Neural-network predictions for real and hypothetical materials (not calculations):

amorphous NbSbS (atomic ratio Nb:Sb:S = 11:49:40) was studied in ML-r2SCAN+rVV10 (remark: a learned potential made the glass), where its mass density ρ_m equals 4.80 g/cm3.
MoZrHf glass (atomic ratio Mo:Zr:Hf = 61:30:9) was studied in ML-DFT-r2SCAN (remark: a learned potential made the glass), where its mass density ρ_m equals 9.09 g/cm3.
Within ML-r2SCAN+rVV10, amorphous Al–W–Mg–O (19.9 at.% Al, 10.7 at.% W, 3.8 at.% Mg and 65.6 at.% O) (remark: a learned potential made the glass) is found to have a mass density ρ_m of 4.62 g/cm3.
Within ML-r2SCAN+rVV10, amorphous Si–Zr–O–N (32.9 at.% Si, 1.4 at.% Zr, 59.8 at.% O and 5.9 at.% N) (remark: a learned potential made the glass) is found to have a mass density ρ_m of 2.40 g/cm3.
amorphous W26Ge48Mo13N13 was studied in ML-DFT-r2SCAN (remark: a learned potential made the glass), where its mass density ρ_m equals 9.92 g/cm3.
Within ML-r2SCAN+rVV10, amorphous Zr–Si–O–N (20.1 at.% Zr, 17.1 at.% Si, 39.6 at.% O and 23.2 at.% N) (remark: a learned potential made the glass) is found to have a mass density ρ_m of 4.35 g/cm3.
amorphous SbTeSe (atomic ratio Sb:Te:Se = 36:35:29) was studied in ML-r2SCAN+rVV10 (remark: a learned potential made the glass), where its mass density ρ_m equals 5.57 g/cm3.
Within ML-r2SCAN+rVV10, amorphous Hf77Zr17Ta6 oxide (remark: a learned potential made the glass) is found to have a mass density ρ_m of 8.77 g/cm3.
Within ML-r2SCAN+rVV10, amorphous Al–Hf–O–N (23.6 at.% Al, 16.4 at.% Hf, 43.1 at.% O and 16.8 at.% N) (remark: a learned potential made the glass) is found to have a mass density ρ_m of 6.39 g/cm3.
amorphous Si–Hf–O (25.3 at.% Si, 8 at.% Hf and 66.7 at.% O) was studied in ML-r2SCAN+rVV10 (remark: a learned potential made the glass), where its mass density ρ_m equals 3.63 g/cm3.
amorphous Sn–Zn–Ga–O (23 at.% Sn, 11.3 at.% Zn, 3.4 at.% Ga and 62.3 at.% O) was studied in ML-r2SCAN+rVV10 (remark: a learned potential made the glass), where its mass density ρ_m equals 6.29 g/cm3.
Within ML-r2SCAN+rVV10, amorphous InYAsSe (atomic ratio In:Y:As:Se = 10:7:6:77) (remark: a learned potential made the glass) is found to have a mass density ρ_m of 4.76 g/cm3.
amorphous Zr55Nb32Ta8Co5 was studied in ML-DFT-r2SCAN (remark: a learned potential made the glass), where its mass density ρ_m equals 7.84 g/cm3.
amorphous Ni48Co27Ta18Ti7 oxide was studied in ML-r2SCAN+rVV10 (remark: a learned potential made the glass), where its mass density ρ_m equals 6.38 g/cm3.
Within ML-DFT-r2SCAN, FeCoNbBi glass (atomic ratio Fe:Co:Nb:Bi = 53:24:16:7) (remark: a learned potential made the glass) is found to have a mass density ρ_m of 8.59 g/cm3.
Within ML-r2SCAN+rVV10, amorphous Hf–La–Ba–Al–O (15.7 at.% Hf, 11.5 at.% La, 7.7 at.% Ba, 3.5 at.% Al and 61.6 at.% O) (remark: a learned potential made the glass) is found to have a mass density ρ_m of 6.90 g/cm3.
Within ML-r2SCAN+rVV10, amorphous Sn–W–O (32.01 at.% Sn, 0.99 at.% W and 67 at.% O) (remark: a learned potential made the glass) is found to have a mass density ρ_m of 6.57 g/cm3.
amorphous Ge–Zn–Ta–O (15.7 at.% Ge, 13.1 at.% Zn, 7.7 at.% Ta and 63.6 at.% O) was studied in ML-r2SCAN+rVV10 (remark: a learned potential made the glass), where its mass density ρ_m equals 5.63 g/cm3.
Within ML-DFT-r2SCAN, CoNbZrB glass (atomic ratio Co:Nb:Zr:B = 67:9:3:21) (remark: a learned potential made the glass) is found to have a mass density ρ_m of 8.30 g/cm3.
Within ML-r2SCAN+rVV10, amorphous Y–B–Sr–O–N (30.3 at.% Y, 10.6 at.% B, 5.1 at.% Sr, 29.2 at.% O and 24.8 at.% N) (remark: a learned potential made the glass) is found to have a mass density ρ_m of 4.64 g/cm3.
Within ML-r2SCAN+rVV10, amorphous Ga–Ti–Hf–Ge–O (17 at.% Ga, 9.8 at.% Ti, 8 at.% Hf, 1.4 at.% Ge and 63.8 at.% O) (remark: a learned potential made the glass) is found to have a mass density ρ_m of 5.88 g/cm3.
amorphous Y–Zr–Al–O–N (17.6 at.% Y, 15.1 at.% Zr, 9.2 at.% Al, 33.1 at.% O and 25 at.% N) was studied in ML-r2SCAN+rVV10 (remark: a learned potential made the glass), where its mass density ρ_m equals 4.91 g/cm3.
amorphous B78Ni19Ge3 oxide was studied in ML-r2SCAN+rVV10 (remark: a learned potential made the glass), where its mass density ρ_m equals 2.37 g/cm3.
Within ML-r2SCAN+rVV10, amorphous Si–Ca–Hf–B–O (21.4 at.% Si, 5.4 at.% Ca, 5.4 at.% Hf, 3.6 at.% B and 64.3 at.% O) (remark: a learned potential made the glass) is found to have a mass density ρ_m of 3.36 g/cm3.
NiWTi glass (atomic ratio Ni:W:Ti = 71:17:12) was studied in ML-DFT-r2SCAN (remark: a learned potential made the glass), where its mass density ρ_m equals 10.86 g/cm3.
amorphous GeAsSe (atomic ratio Ge:As:Se = 16:60:24) was studied in ML-r2SCAN+rVV10 (remark: a learned potential made the glass), where its mass density ρ_m equals 4.67 g/cm3.
Within ML-r2SCAN+rVV10, amorphous B–Si–Ta–Al–O (20.5 at.% B, 7.7 at.% Si, 4.8 at.% Ta, 3.7 at.% Al and 63.4 at.% O) (remark: a learned potential made the glass) is found to have a mass density ρ_m of 2.93 g/cm3.
Within ML-r2SCAN+rVV10, amorphous Ge8Se5Te87 (remark: a learned potential made the glass) is found to have a mass density ρ_m of 5.58 g/cm3.
Within ML-r2SCAN+rVV10, amorphous Si62Al22Lu16 oxide (remark: a learned potential made the glass) is found to have a mass density ρ_m of 3.44 g/cm3.
amorphous Al–Hf–La–O–N (26.9 at.% Al, 6.8 at.% Hf, 6.4 at.% La, 52.7 at.% O and 7.2 at.% N) was studied in ML-r2SCAN+rVV10 (remark: a learned potential made the glass), where its mass density ρ_m equals 5.07 g/cm3.
amorphous Ga–In–Zn–O (27 at.% Ga, 9 at.% In, 4.9 at.% Zn and 59 at.% O) was studied in ML-r2SCAN+rVV10 (remark: a learned potential made the glass), where its mass density ρ_m equals 5.67 g/cm3.
Within ML-r2SCAN+rVV10, amorphous Ti–Al–Hf–O (20.2 at.% Ti, 8.7 at.% Al, 5.9 at.% Hf and 65.2 at.% O) (remark: a learned potential made the glass) is found to have a mass density ρ_m of 4.88 g/cm3.